Machine-learning estimates for possibly hypothetical materials (not simulated directly).

Calculations on the ZnSe/GaP0.6875Sb0.3125 heterojunction, pseudomorphic on GaAs(001) with ML-HSE06+SOC (remark: this method failed a lab check) yield a conduction-band offset (GaP0.6875Sb0.3125 minus ZnSe) of 0.23 eV.
With ML-r2SCAN, we obtain for a pair of As_Nb and Nb_As antisite defects in niobium monoarsenide (space group I41md) (charge: 0) a swap energy ΔE_swap for two nearby atoms of 6.74 eV.
With ML-r2SCAN, we obtain for Ta3GeC (space group Cmcm) a shear modulus of 113 GPa.
With ML-r2SCAN, we obtain for Mg3CuPt4O8 (space group I4/m) a predicted VBM–CBM gap of 0.00 eV.
Calculations on a neutral vacancy on the O sublattice (VO) in RbNbOCl4 (space group C2) (O-rich chemical potentials) with ML-r2SCAN+rVV10 yield an E_f of 5.31 eV.
Calculations on the (01-12) surface plane of Zr4V9 (space group R-3m) with ML-r2SCAN yield a work function of 3.65 eV.
Calculations on Mg substituting for Lu (MgLu) in lutetium orthotantalate (space group P2/c) with ML-r2SCAN with HSE06 band edges (remark: further charges may be stable) yield a (−/0) acceptor level above the valence band of 0.88 eV.
Calculations on the (111) surface plane of HoCu4Ag (space group F-43m) with ML-RPBE yield a ΔE_H (RPBE) of -0.40 eV.